Estimated by a model fitted to DFT

monoclinic hafnium dioxide, interstitial Cr adjacent to a vacancy on the Hf sublattice (Cr_i–V_Hf) | surrogate HSE06 | E_b (V_Hf′′ + Cr_i^••• -> (V_Hf–Cr_i)^•, positive means attraction) 5.08 eV